Within ML-r2SCAN+rVV10, melt-quenched amorphous 68.4SiO2·31.6Y2O3 (remark: a learned potential made the glass) is found to have an energy of formation of -3.42 eV/atom.
melt-quenched amorphous Ti44Si22As29Sb5 was studied in ML-r2SCAN+rVV10 (remark: a learned potential made the glass), where its energy of formation equals -0.56 eV/atom.
Within ML-r2SCAN+rVV10, melt-quenched amorphous 55.9HfO2·32.4SiO2·11.7Al2O3 (remark: a learned potential made the glass) is found to have an energy of formation of -3.38 eV/atom.
melt-quenched amorphous Hf0.36Al0.34Y0.3O0.738N0.628 was studied in ML-r2SCAN+rVV10 (remark: a learned potential made the glass), where its energy of formation equals -2.64 eV/atom.
Within ML-r2SCAN+rVV10, melt-quenched amorphous 85.7SiO2·9.9B2O3·4.4CaO (remark: a learned potential made the glass) is found to have an energy of formation of -2.92 eV/atom.
melt-quenched amorphous Ge23As5Sb26Se46 was studied in ML-r2SCAN+rVV10 (remark: a learned potential made the glass), where its energy of formation equals -0.10 eV/atom.
Within ML-r2SCAN+rVV10, melt-quenched amorphous 57.4SiO2·29.8MgO·6.4K2O·6.4ZnO (remark: a learned potential made the glass) is found to have an energy of formation of -2.87 eV/atom.
Within ML-r²SCAN, a-Fe50Hf15Ni14P21 (remark: a learned potential made the glass) is found to have an energy of formation of -0.33 eV/atom.
amorphous Ba68N17H11Si4 at 2.294 g/cm³ was studied in ML-r2SCAN+rVV10 (remark: a learned potential made the glass), where its energy of formation equals -0.40 eV/atom.
Within ML-r2SCAN+rVV10, amorphous Co78Te12Ga10 oxide (remark: a learned potential made the glass) is found to have an energy of formation of -1.62 eV/atom.
melt-quenched amorphous 53.8Sc2O3·34.9La2O3·11.3TiO2 was studied in ML-r2SCAN+rVV10 (remark: a learned potential made the glass), where its energy of formation equals -3.75 eV/atom.
Within ML-r2SCAN+rVV10, melt-quenched amorphous Ge9Te51Se40 (remark: a learned potential made the glass) is found to have an energy of formation of 0.03 eV/atom.
Within ML-r2SCAN+rVV10, melt-quenched amorphous Ti8Sb30Te62 (remark: a learned potential made the glass) is found to have an energy of formation of -0.08 eV/atom.
Within ML-r2SCAN+rVV10, melt-quenched amorphous 49.3B2O3·50.7GeO2 (remark: a learned potential made the glass) is found to have an energy of formation of -2.22 eV/atom.
Within ML-r2SCAN+rVV10, amorphous Ba59Zn34Mg7 oxide (remark: a learned potential made the glass) is found to have an energy of formation of -2.44 eV/atom.
Within ML-r2SCAN+rVV10, melt-quenched amorphous 69.3SiO2·15P2O5·15.7B2O3 (remark: a learned potential made the glass) is found to have an energy of formation of -2.69 eV/atom.
Within ML-r2SCAN+rVV10, melt-quenched amorphous As23Te34Se25S18 (remark: a learned potential made the glass) is found to have an energy of formation of 0.04 eV/atom.
Within ML-r2SCAN+rVV10, melt-quenched amorphous Sn8Sb10Te50S32 (remark: a learned potential made the glass) is found to have an energy of formation of -0.03 eV/atom.
Within ML-r2SCAN+rVV10, amorphous Bi45As34Ta21 oxide (remark: a learned potential made the glass) is found to have an energy of formation of -1.84 eV/atom.
melt-quenched amorphous Zr0.51Al0.36Si0.13O0.91N0.607 was studied in ML-r2SCAN+rVV10 (remark: a learned potential made the glass), where its energy of formation equals -2.59 eV/atom.
Within ML-r2SCAN+rVV10, amorphous Nb67Co33 oxide (remark: a learned potential made the glass) is found to have an energy of formation of -2.62 eV/atom.
a-Co53Fe29B18 was studied in ML-r²SCAN (remark: a learned potential made the glass), where its energy of formation equals 0.02 eV/atom.
Within ML-r2SCAN+rVV10, melt-quenched amorphous 56.2In2O3·43.8PbO (remark: a learned potential made the glass) is found to have an energy of formation of -1.68 eV/atom.
Within ML-r2SCAN+rVV10, melt-quenched amorphous 86Ga2O3·11Ta2O5·3Al2O3 (remark: a learned potential made the glass) is found to have an energy of formation of -2.19 eV/atom.